Machine-learning estimates for possibly hypothetical materials:

formula & method & remark & valence band offset E_v(first layer) − E_v(second layer) [eV] \\
\hline
Ge0.71875Si0.28125–Si0.75Ge0.21875Sn0.03125 heterointerface, (001) orientation, at the in-plane lattice constant of Si0.5Ge0.5 & ML-HSE06+SOC & this method failed a lab check & 0.36 \\
In0.75Ga0.25As0.8125Sb0.1875–MgSe heterointerface, (001) orientation, at the in-plane lattice constant of GaSb & ML-HSE06+SOC & this method failed a lab check & 1.86 \\